Machine-learning estimates, not calculations

{"compound": "rutile SnO2", "system": "Ge on Sn's site next to N on O's site", "method": "ML-HSE06", "remark": "shallow levels aren't counted", "thermodynamic +4/+3 level above the valence band [eV]": 0.77}
{"compound": "4H-SiC", "system": "Se atom occupying a Si site paired with substitutional Si on the C sublattice", "method": "surrogate HSE06", "energy gain upon Se_Si(+1) + Si_C(0) → Se_Si–Si_C(+1) [eV]": 1.13}
{"compound": "bixbyite In2O3", "space_group": "Ia-3", "system": "nearest-neighbour pair of substitutional Mo on the In site and a single W atom replacing In", "method": "estimated HSE06", "energy gain upon Mo_In(+2) + W_In(+3) → Mo_In–W_In(+5) [eV]": -1.87}
{"compound": "monoclinic HfO2", "system": "Fe on Hf's site next to P on O's site", "method": "surrogate HSE06", "remark": "shallow levels aren't counted", "transition level below conduction band (+7/+6) [eV]": 5.67}
{"compound": "α-Al2O3", "system": "complex of substitutional sodium on the aluminum sublattice and titanium replacing an aluminum atom", "method": "estimated HSE06", "pair binding energy (Na_Al(+1) + Ti_Al(+1) → Na_Al–Ti_Al(+2)) [eV]": 0.08}
{"compound": "quartz-type GeO2", "system": "1NN complex of Nb substituting for Ge with the Al_Ge substitutional defect", "method": "ML-estimated HSE06", "binding energy for all-neutral constituents [eV]": 4.06}
{"compound": "diamond cubic Si", "system": "N_Si-Pd_Si pair", "method": "estimated HSE06", "binding energy of the complex formed via N_Si(0) + Pd_Si(-1) → N_Si–Pd_Si(-1) [eV]": 1.78}
{"compound": "Cu2O", "space_group": "Pn-3m", "system": "N on O's site next to Nb on Cu's site", "method": "ML-HSE06", "stabilization energy of the pair in N_O(-1) + Nb_Cu(+1) → N_O–Nb_Cu(0) [eV]": 1.02}
{"compound": "SiGe", "space_group": "F-43m", "system": "+2 state of the Pd interstitial, ordered zinc-blende", "method": "ML-r2SCAN", "long-range migration barrier [eV]": 0.63}
{"compound": "zinc-blende BAs", "system": "gallium on the boron site paired with a vacancy on the boron site", "method": "ML-HSE06", "remark": "shallow levels aren't counted", "-1/-2 thermodynamic level (from VBM) [eV]": 1.18}
{"compound": "monoclinic ZrO2", "space_group": "P21/c", "system": "Lu on Zr's site next to interstitial F", "method": "estimated HSE06", "remark": "shallow levels aren't counted", "transition level above valence band (0/-1) [eV]": 1.19}
{"compound": "wurtzite AlN", "space_group": "P63mc", "system": "Sr on Al's site next to interstitial Ni", "method": "ML-HSE06", "binding energy (positive if they attract) (Sr_Al(-1) + Ni_i(0) → Sr_Al–Ni_i(-1)) [eV]": 0.38}
{"compound": "MgO", "space_group": "Fm-3m", "system": "Cl substituting for O next to interstitial C", "method": "ML-estimated HSE06", "remark": "shallow levels aren't counted", "transition level below conduction band (+2/+1) [eV]": 3.7}
{"compound": "zinc-blende InP", "space_group": "F-43m", "system": "interstitial C atom next to W occupying one In site", "method": "estimated HSE06", "neutral complex dissociation energy [eV]": 1.59}
{"compound": "InGaAs2", "system": "W interstitial in the +2 charge state, ordered zinc-blende", "method": "ML-estimated r2SCAN", "kinetic barrier to long-range diffusion [eV]": 0.98}
{"compound": "rutile TiO2", "system": "Zn_Ti-V_Ti pair [-6]", "method": "ML-predicted r2SCAN", "energy barrier for diffusion (excluding formation) [eV]": 1.53}